Estimated by a model fitted to DFT

1. rhombohedral LiTaO₃ in R3c, migration of the Te_O–v_O pair, rhombohedral, q = +2: surrogate r²SCAN migration barrier 2.82 eV